Machine-learning estimates, not calculations

CuAu-type NbIr (110) covered by hexagonal dysprosium (10-10) by ML-estimated r2SCAN+rVV10 → work of separation 3.58 J/m²
cuprous oxide (111)–sodium (110) interface by ML-estimated r2SCAN+rVV10 (remark: this method failed a lab check: a work of adhesion's change between two substrates) → work of separation 1.25 J/m²
tetragonal Ca2ZnN2 (001) covered by monoclinic niobium diarsenide (001) by ML-estimated r2SCAN+rVV10 (remark: this method failed a lab check: work of separation) → work of separation 1.51 J/m²
rhombohedral NaScO2 (10-14) covered by tetragonal lanthanum oxyfluoride (100) by ML-estimated r2SCAN+rVV10 → work of separation 0.69 J/m²
cubic SiGe (110) covered by palmierite-type barium orthovanadate (01-12) by ML-estimated r2SCAN+rVV10 → work of separation 0.89 J/m²
fcc copper (110) covered by Mn5Si3-type pentatitanium trisilicide (0001) by ML-estimated r2SCAN+rVV10 → work of separation 3.74 J/m²
B-terminated ditungsten boride (001)–niobium (110) interface by ML-estimated r2SCAN+rVV10 (remark: this method has passed no lab check, and failed one on pairs that react) → work of separation 5.16 J/m²
columbite-type magnesium niobate (010) covered by 3C-Ag (111) by ML-estimated r2SCAN+rVV10 (remark: this method failed a lab check: work of separation) → work of separation 0.75 J/m²